These calculated values have been blurred a little, so none is exact.

If approximate HSE06 + SOC is used for the interface of Mg₀.₃₁₂₅Cd₀.₆₈₇₅Te with Ga₀.₀₆₂₅In₀.₉₃₇₅Sb grown on Cd₀.₆₈₇₅Mg₀.₃₁₂₅Te(110) (remark: this method failed a lab check: barrier for electrons), the resulting barrier height for electrons going from Cd₀.₆₈₇₅Mg₀.₃₁₂₅Te to In₀.₉₃₇₅Ga₀.₀₆₂₅Sb is -0.69 eV.
In the case of a Sn–S defect pair (Sn(Si)–S(O)) in α-quartz silicon dioxide (P3₂21, #154), the metastable (+/2+) double donor level above the valence band from approximate r2SCAN is about 0.09 eV.
If approximate r2SCAN with HSE06 band edges is used for a film of PtSi on Si(100), with Ca segregation (remark: this method failed its lab check), the resulting electron injection barrier is 0.38 eV.
Approximate r2SCAN+rVV10 puts the W_sep for cubic ScSe(100) on an orthorhombic ScSi(001) substrate at 1.6 J/m^2.
The approximate r2SCAN functional places the dopant–vacancy binding energy (positive for a bound pair) for diffusion of W-site Ni via W vacancies in bcc wolfram at about 0.3 eV.
